Estimates, from a fitted model

Columns: ML-estimated thermal conductivity [W/(m K)]; ML-estimated bulk modulus K [GPa]; ML-estimated melting point [kelvin]
La3NOS2 = 2.01 69 1900
YbMg2As2 (ytterbium magnesium arsenide) = 3.57 55 1700
EuNi2As (europium nickel arsenide) (Fm-3m) = 9.9 91 1500
LaZnTeO = 2.48 61 1600
Ca(KO)2 = 3.65 49.9 1400
PtPb4O6 = 1.43 65 1200
Ge3(PrO3)4 = 2.60 126 1900
ordered Cd0.25Hg0.75O = 2.59 58 950